Approximate values from a learned model (not first-principles results).

Compound  Space group  Functional  Result
monoclinic MgNbF<sub>6</sub>  C2/m, monoclinic  ML-r2SCAN  effective mass of holes 26 m0
monoclinic BaHfRuO<sub>5</sub>  C2/c, monoclinic  ML-r2SCAN  effective mass of holes 2.9 m0
monoclinic Li<sub>4</sub>Tm<sub>2</sub>Sc<sub>6</sub>Ge<sub>9</sub>O<sub>32</sub>  Pm, monoclinic  ML-r2SCAN  effective mass of holes 7 m0
monoclinic Na<sub>2</sub>InTiO<sub>4</sub>  P2/m, monoclinic  ML-r2SCAN  effective mass of holes 5 m0
tetragonal Na<sub>5</sub>Li<sub>35</sub>In<sub>8</sub>O<sub>32</sub>  P-4m2, tetragonal  ML-r2SCAN  effective mass of holes 4 m0
tetragonal CaS<sub>2</sub> (calcium disulfide)  I4/mcm, tetragonal  ML-r²SCAN+rVV10  effective mass of holes 0.5 m0
K2Na2Y4Nb2O13  C2/c  ML-r2SCAN  effective mass of holes 5 m0
trigonal TiCrBr<sub>6</sub>  P-31m, trigonal  ML-r²SCAN+U+rVV10  effective mass of holes 5 m0
orthorhombic MgSn<sub>2</sub>O<sub>3</sub>  Pnma, orthorhombic  ML-r²SCAN+rVV10  effective mass of holes 0.7 m0
tetragonal Na<sub>2</sub>BaPa<sub>2</sub>O<sub>7</sub>  I4/mmm, tetragonal  ML-r2SCAN  effective mass of holes 1.8 m0
trigonal In<sub>2</sub>SiSnP<sub>2</sub>O<sub>12</sub>  P321, trigonal  ML-r²SCAN+rVV10, averaged at 300 K  average hole effective mass 8 m0
La2Ta2O7H2  C2/m  ML-r2SCAN  effective mass of holes 2.6 m0
triclinic LaCuGeSe<sub>3</sub>  P-1, triclinic  ML-r2SCAN  effective mass of holes 1.1 m0
rhombohedral KTlIn<sub>2</sub>Cl<sub>6</sub>  R3, rhombohedral  ML-r²SCAN+rVV10  effective mass of holes 2.5 m0
K2RuBr6  Fm-3m  ML-r²SCAN+rVV10  effective mass of holes 2.8 m0
monoclinic Lu<sub>11</sub>Sc<sub>5</sub>O<sub>24</sub>  C2, monoclinic  ML-r2SCAN  effective mass of holes 5 m0
monoclinic Bi<sub>2</sub>Cu<sub>4</sub>O<sub>5</sub>  C2, monoclinic  ML-r2SCAN  effective mass of holes 2.8 m0
GdY3(PO4)4  Cm  ML-r2SCAN  effective mass of holes 6 m0
Mn2SnCl6  P-31m  ML-r²SCAN+U  effective mass of holes 1.6 m0
monoclinic Na<sub>2</sub>Cr<sub>2</sub>TiS<sub>6</sub>  C2/m, monoclinic  ML-r2SCAN  effective mass of holes 1.2 m0
monoclinic SiTe<sub>3</sub>  Cc, monoclinic  ML-r²SCAN+rVV10  effective mass of holes 0.8 m0
orthorhombic GaSnF<sub>5</sub>  Immm, orthorhombic  ML-r2SCAN  effective mass of holes 1.7 m0
hexagonal KSb  P6<sub>3</sub>mc, hexagonal  ML-r²SCAN+rVV10  effective mass of holes 0.9 m0
orthorhombic Sr<sub>3</sub>LaWN<sub>5</sub>  Cmcm, orthorhombic  ML-r2SCAN  effective mass of holes 1.6 m0